Properties predicted by machine learning for known or invented materials (not first-principles results).

ML-r2SCAN gives Ba₄Au₃ClF₂₀ in P2₁/c (remark: without LO-TO splitting) a highest zone-center phonon of 628 cm-1.
ML-r²SCAN+rVV10 gives amorphous (Al₂O₃)₀.₄₇₁(TiO₂)₀.₃₃₈(WO₃)₀.₁₉₁ (remark: a learned potential made the glass) a Young's modulus of 124 GPa.
ML-r²SCAN+rVV10 predicts that the (10-11) surface of Mo(OH)2 in P-3m1 has an ionization potential of 4.57 eV.
ML-HSE06 with spin–orbit coupling predicts that the junction between GaSb and MgSe₁₋ₓTeₓ (x = 0.0625) grown on In₀.₆₂₅Ga₀.₃₇₅As(001) (remark: this method failed a lab check) has an electron barrier from the first layer into the second of 0.09 eV.
ML-r2SCAN predicts that La3Pt on amorphous SiO2 (remark: a learned potential made the glass; this method failed a lab check) has an effective work function of 3.08 eV.
ML-r2SCAN gives ScGa₃N₄ in Cm an electronic permittivity by r2SCAN of 5.71.
ML-r2SCAN gives SrMgO2 in P4/nmm a shear modulus of 62 GPa.
ML-r2SCAN predicts that Sm₂Sn₂O₇ in Fd3̄m has an electronic permittivity of 4.12.
ML-r²SCAN with HSE06 band edges predicts that a Hf₂Au/4H-SiC(0001̄) stack (remark: this method failed a lab check) has an electron barrier of 1.06 eV.
an ML model of a dielectric-dependent hybrid with spin–orbit coupling predicts that PbZr0.5Ti0.5O3/CaHf0.5Sn0.5O3 on Sr0.5Ca0.5Zr0.25Ti0.75O3(001) (remark: this method failed a lab check) has an electron barrier from the first layer into the second of 2.27 eV.
ML-HSE06 with spin–orbit coupling gives the junction between AlAs₁₋ₓPₓ (x = 0.6875) and GaAs grown on In₀.₁₈₇₅Ga₀.₈₁₂₅P(001) (remark: this method failed a lab check) an electron barrier from the first layer into the second of 0.40 eV.
ML-r²SCAN with hybrid band edges predicts that a Ga₀.₈Ni₀.₂O₁.₄ gate dielectric on monolayer MoTe₂ (remark: a learned potential made the glass; this method failed a lab check) has an electron barrier of -0.28 eV.
ML-r2SCAN gives Fe₆₁W₁₉Si₇B₁₃ glass (at.%) (remark: a learned potential made the glass) a density of 10.17 g/cm³.
ML-r2SCAN predicts that Sr2Ga2SiO7 in P21 (remark: without LO-TO splitting) has a highest zone-center phonon of 970 cm-1.
ML-r2SCAN predicts that amorphous (SnO₂)₀.₇₁₅(ZnO)₀.₂₄₉(Ga₂O₃)₀.₀₃₆ (remark: a learned potential made the glass) has a static dielectric constant of 14.5.
ML-r2SCAN gives the MgMn₆P₂Pd₂₄(0001) surface in P3̄m1 a work function of 4.82 eV.
ML-r²SCAN with HSE06 band edges gives a chlorine-on-oxygen substitution (ClO) in CuInW₂O₈ in C2/c (remark: further charges may be stable) a transition level above valence band (+1/0) of 1.01 eV.
ML-r2SCAN gives NaHg2BS4 in Pmn21 a static dielectric constant of 15.7.
ML-r2SCAN predicts that MgPt₂Sn₂ in Pmmn has a plasma frequency of 5.34 eV.
ML-r²SCAN+rVV10 predicts that I-42d SiO2(001) on Fddd InOF(100) (remark: this method failed a lab check) has a work of separation of 2.14 J/m².
ML-r²SCAN+rVV10 with HSE06 band edges predicts that P63/mmc Co(0001) on I-42d CuAlS2(101) (remark: this method failed a lab check) has an electron barrier of 1.66 eV.
ML-r2SCAN predicts that LaYRhAl₄Si₂ in Amm2 has a formation energy of -0.75 eV/atom.
ML-HSE06 predicts that Hf on Ni's site in Ni2HfO5 in Pbam (remark: further charges may be stable) has a transition level above valence band (0/-1) of 1.96 eV.
ML-r²SCAN+rVV10 gives HfPt₂ in I4₁/amd an estimated band gap of 0.00 eV.